# Output of a DFT surrogate for real and hypothetical materials

We ran ML-r2SCAN on manganese nickel antimonide (Mn₃Ni₅Sb₄) (P4̄3m, no. 215) and found that its intraband plasma energy at the r2SCAN level is 4.33 eV.
When TiTaMn2Rh2Al2 (P-4m2) is calculated with ML-r2SCAN, the plasma frequency ω_p is 2.30 eV.
When copper americium sulfide (Cu₃AmS₃) (P3̄1m, no. 162) is calculated with ML-r2SCAN+rVV10, from the Fermi surface, the mean plasma frequency is 1.75 eV.
When the Ca-Zn-In-Sn compound Ca₄Zn₁₀InSn (Pm, no. 6) is calculated with ML-r2SCAN, the plasma frequency ω_p is 3.69 eV.
We ran ML-r2SCAN on zirconium titanium tin antimonide (Zr₆Ti₆Sn₃Sb) (Pmmm, no. 47) and found that its plasma frequency ω_p is 2.23 eV.
When AgAu12Sn6 (R-3) is calculated with ML-r2SCAN, the plasma frequency ω_p is 4.50 eV.
We ran ML-r2SCAN on the Ba-Pt-Au-Sn compound BaPt₂AuSn (C2/m, no. 12) and found that its plasma frequency ω_p is 3.83 eV.
When the Sr-Cu-Al compound Sr₃Cu₄Al₄ (Immm, no. 71) is calculated with ML-r2SCAN, the plasma frequency ω_p is 4.22 eV.
When SrGe₂SbP₂Au₂ (I4̄2d, no. 122) is calculated with ML-r2SCAN, the plasma frequency ω_p is 3.08 eV.
We ran ML-r2SCAN on La2Pt3CoAs4 (P-4m2) and found that its plasma frequency ω_p is 2.91 eV.
When the Zn-Fe-Pd-Rh compound Zn₂₀Fe₂Pd₅Rh₃ (Cm, no. 8) is calculated with ML-r2SCAN, the plasma frequency ω_p is 3.31 eV.
We ran ML-r2SCAN on the Ca-Be-Ir-Au compound Ca₄Be₈Ir₇Au (I4₁/amd, no. 141) and found that its plasma frequency ω_p is 2.96 eV.